Surrogate-model predictions

Formula & Theory & Remark & Result \\
\hline
CsBr (110) [Pm$\bar{3}$m]/CaCN$_{2}$ (11$\bar{2}$0) [R$\bar{3}$m] & surrogate r2SCAN+rVV10 & - & work per unit area to separate the interface into two free surfaces 0.65 J/m² \\
FeAl$_{6}$ (001) [Cmcm]/Cu (111) [Fm$\bar{3}$m] & surrogate r2SCAN+rVV10 & - & work per unit area to separate the interface into two free surfaces 2.93 J/m² \\
FeNi (100) [P4/mmm]/TaO$_{2}$ (100) [P4$_{2}$/mnm] & surrogate r2SCAN+rVV10 & - & work per unit area to separate the interface into two free surfaces 1.92 J/m² \\
R-3m PtCoO2(11-20) on P21/m MoTe2(001) & surrogate r2SCAN+rVV10 & - & work per unit area to separate the interface into two free surfaces 1.07 J/m² \\
Cmcm ZrSi(001) on P63/mmc Er(10-10) & surrogate r2SCAN+rVV10 & - & work per unit area to separate the interface into two free surfaces 2.71 J/m² \\
ZrMo$_{2}$ (111) [Fd$\bar{3}$m]/CoPt (100) [P4/mmm] & surrogate r2SCAN+rVV10 & - & work per unit area to separate the interface into two free surfaces 5.06 J/m² \\
PtAs$_{2}$ (100) [Pa$\bar{3}$]/SrHfO$_{3}$ (010) [Pnma] & surrogate r2SCAN+rVV10 & - & work per unit area to separate the interface into two free surfaces 0.98 J/m² \\
Si$_{3}$N$_{4}$ (10$\bar{1}$0) [P6$_{3}$/m]/K$_{2}$Te (111) [Fm$\bar{3}$m] & surrogate r2SCAN+rVV10 & - & work per unit area to separate the interface into two free surfaces 1.26 J/m² \\
Cu$_{3}$Ge (001) [Pmmn]/Ba$_{3}$P$_{14}$ (010) [P2$_{1}$/c] & surrogate r2SCAN+rVV10 & this method failed a lab check: work of separation & work per unit area to separate the interface into two free surfaces 0.86 J/m² \\
NbAu$_{2}$ (10$\bar{1}$1) [P6/mmm]/TaTe$_{4}$ (100) [P4/mcc] & surrogate r2SCAN+rVV10 & - & work per unit area to separate the interface into two free surfaces 1.38 J/m² \\
P21/c As2S3(010) on R-3 CaSnO3(10-14) & surrogate r2SCAN+rVV10 & - & work per unit area to separate the interface into two free surfaces 0.52 J/m² \\
Be (0001) coating on NiGe (011) & surrogate r2SCAN+rVV10 & this method has passed no lab check, and failed one on pairs that react & reversible work per unit area to separate the interface into two free surfaces 2.03 J/m² \\
RuAl (100) [Pm$\bar{3}$m]/RbH (110) [Fm$\bar{3}$m] & surrogate r2SCAN+rVV10 & this method failed a lab check: work of separation & work per unit area to separate the interface into two free surfaces 1.56 J/m² \\
Ni (111) coating on Zr-terminated Zr$_{2}$SnC (0001) & surrogate r2SCAN+rVV10 & this method has passed no lab check, and failed one on pairs that react & reversible work per unit area to separate the interface into two free surfaces 4.82 J/m² \\
ScGe$_{2}$ (021) [Cmcm]/NbSb$_{2}$ (001) [C2/m] & surrogate r2SCAN+rVV10 & - & work per unit area to separate the interface into two free surfaces 2.27 J/m² \\
Ti$_{2}$O (01$\bar{1}$1) [P$\bar{3}$m1]/YSi (111) [Cmcm] & surrogate r2SCAN+rVV10 & - & work per unit area to separate the interface into two free surfaces 2.4 J/m² \\
Ag$_{3}$PO$_{4}$ (110) [P$\bar{4}$3n]/PbS (110) [Fm$\bar{3}$m] & surrogate r2SCAN+rVV10 & - & work per unit area to separate the interface into two free surfaces 1.03 J/m² \\
Sn (100) [I4$_{1}$/amd]/Li$_{2}$S (110) [Fm$\bar{3}$m] & surrogate r2SCAN+rVV10 & this method failed a lab check: work of separation & work per unit area to separate the interface into two free surfaces 0.49 J/m² \\
Pt$_{3}$Sn (111) coating on TaSi$_{2}$ (0001) & surrogate r2SCAN+rVV10 & this method has passed no lab check, and failed one on pairs that react & reversible work per unit area to separate the interface into two free surfaces 3.86 J/m² \\
P4/mbm Ta3B2(110) on P6222 CrSi2(10-10) & surrogate r2SCAN+rVV10 & this method failed a lab check: work of separation & work per unit area to separate the interface into two free surfaces 4.74 J/m² \\
MgTe$_{2}$ (100) [Pa$\bar{3}$]/BaNiF$_{6}$ (10$\bar{1}$0) [R$\bar{3}$m] & surrogate r2SCAN+rVV10 & - & work per unit area to separate the interface into two free surfaces 0.99 J/m² \\
Yb (110) [Fm$\bar{3}$m]/NbAs (001) [I4$_{1}$md] & surrogate r2SCAN+rVV10 & - & work per unit area to separate the interface into two free surfaces 2.48 J/m² \\
W (110) coating on ZnF$_{2}$ (110) & surrogate r2SCAN+rVV10 & this method failed a lab check: a work of adhesion's change between two substrates & reversible work per unit area to separate the interface into two free surfaces 0.93 J/m² \\
Pm-3m LuMg(111) on Fm-3m La(100) & surrogate r2SCAN+rVV10 & - & work per unit area to separate the interface into two free surfaces 1.84 J/m² \\
Sm (0001) [P6$_{3}$/mmc]/TbHg (110) [Pm$\bar{3}$m] & surrogate r2SCAN+rVV10 & - & work per unit area to separate the interface into two free surfaces 2.15 J/m² \\
ScB$_{12}$ (110) [Fm$\bar{3}$m]/Rb$_{2}$HgO$_{2}$ (001) [I4/mmm] & surrogate r2SCAN+rVV10 & this method failed a lab check: work of separation & work per unit area to separate the interface into two free surfaces 0.66 J/m² \\
HoTe (100) [Fm$\bar{3}$m]/Pt$_{2}$Si (100) [I4/mmm] & surrogate r2SCAN+rVV10 & - & work per unit area to separate the interface into two free surfaces 2.02 J/m² \\
Pd (100) [Fm$\bar{3}$m]/HfIr$_{3}$ (100) [Pm$\bar{3}$m] & surrogate r2SCAN+rVV10 & - & work per unit area to separate the interface into two free surfaces 5.94 J/m² \\
Co (10$\bar{1}$1) [P6$_{3}$/mmc]/YMg (111) [Pm$\bar{3}$m] & surrogate r2SCAN+rVV10 & - & work per unit area to separate the interface into two free surfaces 3.01 J/m² \\
Ti$_{3}$Ge (110) [I$\bar{4}$]/CaPtO$_{3}$ (110) [Cmcm] & surrogate r2SCAN+rVV10 & this method failed a lab check: work of separation & work per unit area to separate the interface into two free surfaces 5.22 J/m² \\
IrO$_{2}$ (110) [P4$_{2}$/mnm]/NbSi$_{2}$ (0001) [P6$_{2}$22] & surrogate r2SCAN+rVV10 & - & work per unit area to separate the interface into two free surfaces 3.37 J/m² \\
TaAs (001) [I4$_{1}$md]/KLaS$_{2}$ (10$\bar{1}$1) [R$\bar{3}$m] & surrogate r2SCAN+rVV10 & this method failed a lab check: work of separation & work per unit area to separate the interface into two free surfaces 1.34 J/m² \\